Approximate values from a learned model for known or invented materials.

With ML-r2SCAN shifted to the HSE06 gap+SOC, we obtain for Ag3 Bi1 Se6 Y2 (C2/m, No. 12) a Δn at 589 nm of 0.50.
Calculations on Br2 Pd1 Te1 (P-1, No. 2) with ML-r2SCAN+rVV10 shifted to the HSE06 gap yield a Δn at 589 nm of 1.30.
Calculations on Ca4 In2 S5 Sc2 Se5 (Cmc21, No. 36) with ML-r2SCAN+rVV10 shifted to the HSE06 gap yield a Δn at 589 nm of 0.089.
Calculations on potassium arsenite (KAsO2) (Pbcm, No. 57) with ML-r2SCAN shifted to the HSE06 gap yield a Δn at 589 nm of 0.147.
With ML-r2SCAN+rVV10 shifted to the HSE06 gap, we obtain for Zn2Sn2SbAs3 (C2) a Δn at 589 nm of 0.35.
Calculations on Cr2 O5 Re1 (C2/c, No. 15) with ML-r2SCAN shifted to the HSE06 gap yield a Δn at 589 nm of 0.69.
With ML-r2SCAN shifted to the HSE06 gap, we obtain for Ca1 In4 O8 (P1, No. 1) a Δn at 589 nm of 0.098.
With ML-r2SCAN+rVV10 shifted to the HSE06 gap, we obtain for Cu1 Li3 Se2 (R-3c, No. 167) a Δn at 589 nm of 0.194.
Calculations on Bi2 Br16 Pb1 Rb2 Tl2 (P21, No. 4) with ML-r2SCAN+rVV10 shifted to the HSE06 gap yield a Δn at 589 nm of 0.071.
With ML-r2SCAN shifted to the HSE06 gap, we obtain for RaSr2WN4 (Pbca) a Δn at 589 nm of 0.031.
With ML-r2SCAN+U shifted to the HSE06 gap, we obtain for Ba3 Ni1 O6 Pt1 (Pbca, No. 61) a Δn at 589 nm of 0.094.
Calculations on CsAlF4·2H2O (C2/c) with ML-r2SCAN shifted to the HSE06 gap yield a Δn at 589 nm of 0.0127.
Calculations on Ge1 O8 Ti1 Y2 (P21/c, No. 14) with ML-r2SCAN shifted to the HSE06 gap yield a Δn at 589 nm of 0.126.
Calculations on zinc dichromate (ZnCr2O7) (P21, No. 4) with ML-r2SCAN shifted to the HSE06 gap yield a Δn at 589 nm of 0.077.
With ML-r2SCAN shifted to the HSE06 gap, we obtain for F8 Sc2 Sr1 (C2/m, No. 12) a Δn at 589 nm of 0.036.
With ML-r2SCAN shifted to the HSE06 gap, we obtain for Bi2 K3 O5 Rb1 (Cm, No. 8) a Δn at 589 nm of 0.100.
Calculations on C9H10BF3N3P (P21) with ML-r2SCAN+rVV10 shifted to the HSE06 gap yield a Δn at 589 nm of 0.27.
With ML-r2SCAN shifted to the HSE06 gap, we obtain for As2 Bi1 In1 O8 (I-4, No. 82) a Δn at 589 nm of 0.033.
Calculations on La3 O8 Rb4 Sc1 (R-3m, No. 166) with ML-r2SCAN shifted to the HSE06 gap yield a Δn at 589 nm of 0.088.
With ML-r2SCAN shifted to the HSE06 gap, we obtain for Bi2 O2 Sr5 (P4/mmm, No. 123) a Δn at 589 nm of 0.217.
Calculations on F12 Sb2 Sr1 (P-1, No. 2) with ML-r2SCAN+rVV10 shifted to the HSE06 gap yield a Δn at 589 nm of 0.0123.
With ML-r2SCAN+rVV10 shifted to the HSE06 gap, we obtain for Ag1 S2 Y1 (R-3m, No. 166) a Δn at 589 nm of 0.137.
Calculations on Mg4ZnGa6Te14 (I-42m) with ML-r2SCAN+rVV10 shifted to the HSE06 gap yield a Δn at 589 nm of 0.057.
Calculations on Ba2 S1 Te1 (P4/mmm, No. 123) with ML-r2SCAN+rVV10 shifted to the HSE06 gap yield a Δn at 589 nm of 0.0115.
With ML-r2SCAN shifted to the HSE06 gap, we obtain for As3 Br1 O12 Sr5 (P63/m, No. 176) a Δn at 589 nm of 0.0076.
Calculations on Ba1 K2 O12 Pu3 (P-1, No. 2) with ML-r2SCAN+U shifted to the HSE06 gap yield a Δn at 589 nm of 0.191.
Calculations on Ca2 Cd2 O2 S1 Se1 (P3m1, No. 156) with ML-r2SCAN+rVV10 shifted to the HSE06 gap yield a Δn at 589 nm of 0.130.
Calculations on NiAsFeO4 (Imma) with ML-r2SCAN+U shifted to the HSE06 gap yield a Δn at 589 nm of 0.138.
With ML-r2SCAN shifted to the HSE06 gap, we obtain for Al1 F6 Pb1 Rb1 (Imma, No. 74) a Δn at 589 nm of 0.0165.
With ML-r2SCAN+rVV10 shifted to the HSE06 gap, we obtain for C26H20As2O8 (P-1, No. 2) a Δn at 589 nm of 0.38.
Calculations on C30H8F10Nb4 (P-1, No. 2) with ML-r2SCAN+rVV10 shifted to the HSE06 gap yield a Δn at 589 nm of 1.18.
With ML-r2SCAN+rVV10 shifted to the HSE06 gap, we obtain for Tl2CdBr4 (Pbam) a Δn at 589 nm of 0.052.